Estimated by a model fitted to DFT

## wurtzite ZnO, F_O-Hf_Zn pair
ML-estimated HSE06 results
complex binding energy with E_F at the valence band's top: -1.19 eV

## zinc-blende GaP (F-43m), Nb on Ga's site next to Te on P's site
surrogate HSE06 results
complex binding energy, Nb_Ga(+2) + Te_P(+1) → Nb_Ga–Te_P(+3): -0.76 eV

## Hf0.5Zr0.5O2 in hafnia's polar orthorhombic form, with Hf and Zr in alternate (001) planes, substitutional Cu on the Zr sublattice paired with a F atom at an interstitial site
ML-predicted HSE06 results
binding energy for Cu_Zr(0) + F_i(0) → Cu_Zr–F_i(0): 1.32 eV

## β-Ga2O3 (C2/m), nearest-neighbor pair of an extra, interstitial O atom and Li on the Ga site
ML-predicted HSE06 results
binding energy of the pair in charge state -2: 0.6 eV